Na5WSbSe2S6 in P3m1 by ML-r2SCAN+rVV10 => mean κ_lat at 300 K with no phonon–isotope scattering (r2SCAN phonon BTE) 0.54 W/m·K
CoNi in I41/amd by ML-DFT-r2SCAN => predicted bandgap 0.00 eV
tetragonal ordered Mg0.5Zn2.5As2 in #110, (100) surface, from the bulk band edges by ML-DFT-HSE06 => valence band maximum below the vacuum level 4.80 eV
orthorhombic TaFe2BiO8 in #44 by ML-r2SCAN+U => conduction-band effective mass 0.56 mₑ
trigonal ZnZr2Sc in #164 by ML-DFT-r2SCAN => predicted bandgap 0.00 eV
triclinic Nb4AgKP2S20 in #1 by ML-HSEsol => static dielectric constant ε_0 7.8
monoclinic TlS2O6F2 in #14 by ML-DFT-r2SCAN => compression modulus 14.5 GPa
triclinic Fe7O8 in #2 by ML-r2SCAN+U (remark: without LO-TO splitting) => highest-frequency Γ mode without LO–TO splitting 555 cm-1